amorphous cobalt-zirconium-carbon (37 at.% Co, 15 at.% Zr and 48 at.% C) by ML-DFT (r2SCAN) (remark: a learned potential made the glass) → density ρ 6.89 g/cm^3
bcc Cr, isolated Sc solute atom by ML-DFT (r2SCAN) → solution energy relative to the elemental solute 1.50 eV
amorphous SiO2/HfO2 with an oxide layer of 75% Ge and 25% Tb by ML-DFT (r2SCAN) (remark: a learned potential made the glass; this method failed a lab check; the HfO2 is largely crystalline) → threshold voltage shift -0.134 V
P2_12_12_1 KAs(010) grown on P2_1/c As2Se3(010) by ML-r2SCAN+rVV10 with HSE06 band edges → band offset VBM(film) − VBM(substrate) 1.27 eV
Zr3Ag gate electrode on a-HfSiO4 by ML-DFT (r2SCAN) (remark: a learned potential made the glass) → work per unit area to separate the interface without relaxation 1.99 J/m^2
NaKRuO3 [P2_1/m, No. 11] by ML-DFT (r2SCAN) → me* 16.1 m_e
ZnO(0001)/RuGa interface by ML-r2SCAN with HSE06 band edges (remark: this method failed a lab check) → electron injection barrier -0.18 eV
amorphous As72Sr22Ti6 oxynitride with 28% N by ML-DFT (r2SCAN) (remark: a learned potential made the glass) → estimated bandgap with tail states 2.41 eV